Approximate values from a learned model for materials that may not exist (not first-principles results).

1. fcc Pd(100) contact to rhombohedral RbYS$_{2}$(10$\bar{1}$4): ML-r2SCAN+rVV10 with HSE06 band edges (remark: this method failed a lab check) hole barrier 2.15 eV
2. Ba$_{2}$HI$_{2}$F [R3m, rhombohedral]: ML-DFT-HSE06 estimated least direct gap 4.81 eV
3. BaCoF$_{4}$ [Cmc2$_{1}$, orthorhombic]: ML-DFT-r2SCAN vibrational free energy (600 K) -123 meV/atom
4. GdCuSn [P63/mmc]: ML-DFT-r2SCAN wavelength (dip in reflectance) 455 nm
5. Ca$_{9}$Y$_{6}$Au$_{55}$ [P$\bar{3}$m1, trigonal]: ML-DFT-r2SCAN resistivity times mean free path 21.4 ×10⁻¹⁶ Ω m²
6. KTl [Fd-3m]: ML-DFT-r2SCAN transverse sound speed 1.22 km/s
7. La$_{4}$NiSb$_{2}$S$_{10}$ [Pbcm, orthorhombic]: ML-DFT-r2SCAN Curie Weiss temperature -25 K
8. Hf$_{3}$Sb$_{2}$Pb$_{2}$S$_{6}$O$_{5}$ [Ibam, orthorhombic]: ML-GW (G₀W₀@r2SCAN) estimated least direct gap with spin-orbit coupling 2.03 eV